orthorhombic Mg3Al4Cd4S13 [Imm2, no. 44] was studied in ML-r²SCAN+rVV10, without spin-orbit coupling, averaged at 300 K, over all directions, where its mean hole mass equals 1.82 mₑ.
N on O's site in Ba2SrO3 [Immm] (in the growth that favours it most) was studied in ML-r²SCAN with HSE06 band edges (remark: further charges may be stable), where its formation energy with Fermi level in mid gap equals 1.17 eV.
Within ML-HSE06 hybrid DFT, tetragonal Mg3Co2 [P4/mmm, no. 123] is found to have an estimated band gap of 0.00 eV.
Within ML-r2SCAN meta-GGA, tetragonal Cu2Cd2O5 [P4_2/m, no. 84] is found to have an estimated band gap of 0.55 eV.
Within an ML model of the study of a defect (r²SCAN+rVV10, against HSE06's band edges), the H_{i} defect in orthorhombic W2MoCl6 [Cmce, no. 64] (remark: further charges may be stable) is found to have a defect's formation energy in mid-gap, under the growth that favours it of 2.02 eV.
NiB on InAlP2(110) was studied in ML-r²SCAN with HSE06 band edges (remark: this method failed a lab check), where its electron barrier equals 1.05 eV.
Within ML-r²SCAN+rVV10, non-crystalline Se54Si32Te14 (remark: a learned potential made the glass) is found to have a formation energy of -0.31 eV/atom.
Interstitial W in WBSe3 [R3m] was studied in ML-r²SCAN+rVV10 with HSE06 band edges (remark: further charges may be stable), where its transition level above valence band (+1/0) equals 1.05 eV.
Within an ML model of a learned potential, amorphous Te0.51Ge0.18As0.16Si0.15 is found to have a density of 4.79 g/cm³.
K on Ba's site in BaSi2O5 [C2/c] was studied in ML-DD-RSH-CAM (remark: further charges may be stable), where its transition level above valence band (0/-1) equals 2.68 eV.
VWBiO6 [P42nm] was studied in ML-r²SCAN+U, where its bulk modulus equals 160 GPa.
Within ML-r²SCAN+D4, from the Fermi surface, triclinic Y6Ga8Co10Mo4Pd5 [P1, no. 1] is found to have a mean plasma frequency of 1.53 eV.
Within ML-HSE06 hybrid DFT, the (102) surface of FeOsO4 [P21212] (from the bulk band edges) is found to have an ionization potential of 7.00 eV.
Sn and Sr on each other's sites in Sr3Pt4Sn13 [Pm-3n] (charge: 0) was studied in ML-r2SCAN meta-GGA, where its energy to exchange two nearby atoms equals 1.01 eV.
Within ML-r²SCAN+rVV10, orthorhombic Pb2TiO5 [Pbam, no. 55] is found to have a hole mass of 1.91 m_e.
Gd7LuMg7ZnSb16 [P4/nmm] was studied in ML-r²SCAN+rVV10, where its estimated band gap equals 0.00 eV.